{"compound": "NaCrTe2", "space_group": "R-3m", "method": "ML-r²SCAN+rVV10", "B0 [GPa]": 41.1}
{"compound": "amorphous Ta-Mo (39 at.% Mo, balance Ta)", "method": "ML-r²SCAN", "remark": "a learned potential made the glass; the modulus is about 15% above a fully relaxed glass's", "Young's modulus E [GPa]": 150}
{"compound": "NbB(010) on a Na2O(111) substrate", "method": "ML-r²SCAN+rVV10 with HSE06 band edges", "remark": "this method failed a lab check", "electron Schottky barrier [eV]": 0.31}
{"compound": "AgBa2AsSe", "space_group": "P63/mmc, #194", "method": "ML-r²SCAN", "clamped-ion permittivity ε∞ computed with the r2SCAN functional": 8.3}
{"compound": "Au3Ag3Zn12Mn2N5", "space_group": "Cmcm, #63", "method": "ML-r²SCAN", "ωp [eV]": 2.86}
{"compound": "Sn3Ga3Mg8", "space_group": "P-1, #2", "method": "ML-r²SCAN", "ωp [eV]": 5.00}
{"compound": "Y2TeSn3", "space_group": "Pm, #6", "method": "ML-r²SCAN+rVV10", "ωp [eV]": 3.19}
{"compound": "La0.5Y0.5Al0.75Sc0.25O3/Pb0.5Ca0.5SnO3, pseudomorphic on CaTiO3(001)", "method": "an ML model of a dielectric-dependent hybrid with spin–orbit coupling", "remark": "this method failed a lab check", "VBO (La0.5Y0.5Al0.75Sc0.25O3 relative to Ca0.5Pb0.5SnO3) [eV]": -1.05}